Estimates for ideal, clean interfaces

At the ML-predicted r2SCAN+rVV10 level, F-43m CdSe(110) on I-42m Cu2CdSiTe4(110) shows an interface separation energy of 0.6 J/m^2.
At the ML-predicted r2SCAN+rVV10 level, Fe(110) (Im-3m) on top of YH2(111) (Fm-3m) shows an interface separation energy of 2.5 J/m^2.
According to ML-predicted r2SCAN+rVV10, Bi2GeO5(100) (Cmc21) on top of Sr3V2O8(01-15) (R-3m) has an interface separation energy of 1.2 J/m^2.
At the ML-predicted r2SCAN+rVV10 level, Mo2C(101) (Pbcn) on top of Co(110) (Fm-3m) shows an interface separation energy of 4.7 J/m^2.
According to ML-predicted r2SCAN+rVV10, Ir2Si(010) (Pnma) on top of Nb3Au(110) (Pm-3n) has an interface separation energy of 5.4 J/m^2.
At the ML-predicted r2SCAN+rVV10 level, TiSi(001) (Pnma) on top of AuZn(110) (Pm-3m) shows an interface separation energy of 2.5 J/m^2.
At the ML-predicted r2SCAN+rVV10 level, MgAu(110) (Pm-3m) on top of GaN(10-10) (P63mc) (remark: this method failed a lab check: work of separation) shows an interface separation energy of 1.5 J/m^2.
According to ML-predicted r2SCAN+rVV10, HoTl(100) (Pm-3m) on top of KLaO2(0001) (R-3m) (remark: this method failed a lab check: work of separation) has an interface separation energy of 0.4 J/m^2.
At the ML-predicted r2SCAN+rVV10 level, GaGeTe(0001) (R-3m) on top of BAs(111)B (F-43m) shows an interface separation energy of 0.3 J/m^2.
According to ML-predicted r2SCAN+rVV10, Mo2C(010) (Pbcn) on top of TaGe2(10-11) (P6222) has an interface separation energy of 3.8 J/m^2.
At the ML-predicted r2SCAN+rVV10 level, ZnSb(010) (Pbca) on top of BiInO3(010) (Pna21) shows an interface separation energy of 0.9 J/m^2.
At the ML-predicted r2SCAN+rVV10 level, LiZnP(110) (F-43m) on top of BiInO3(010) (Pna21) shows an interface separation energy of 1.3 J/m^2.
According to ML-predicted r2SCAN+rVV10, Pm-3m ThTe(110) on Pm-3n Nb3Te(110) has an interface separation energy of 2.7 J/m^2.
According to ML-predicted r2SCAN+rVV10, Fm-3m YH2(110) on P63/mmc LiO(10-12) (remark: this method failed a lab check: work of separation) has an interface separation energy of 4.6 J/m^2.
According to ML-predicted r2SCAN+rVV10, NiSi(011) (Pnma) on top of Ag(110) (Fm-3m) has an interface separation energy of 2.1 J/m^2.
At the ML-predicted r2SCAN+rVV10 level, Sr2Nb5O9(001) (P4/mmm) on top of Pd(100) (Fm-3m) shows an interface separation energy of 2.1 J/m^2.